Estimates, from a fitted model

The ML-estimated lattice thermal conductivity κ_L of CsPPbSe4 (room temperature) is 0.059 W/(m K).
Take the ML-estimated work function of MoN6Si3 to be 5.9 eV.
entry: tetragonal Si0.88Ge0.12 (I-4, No. 82) | ML-estimated lattice parameter a | 6.4 Å
Cl4Sn has a room-temperature ML-estimated melting point of 268 kelvin.
entry: AuGd2Ge3 | ML-estimated atomic volume | 20.8 Å³
RT ML-estimated volume per atom of Cs4Se14Ti3: 31.7 Å³
Property summary for Mn2Mo: ML-estimated Debye temperature Θ_D, 461 kelvins.
Inset: hexagonal GaHf2N (P63/mmc, No. 194); ML-estimated linear thermal expansion coefficient = 2.6 ppm/K.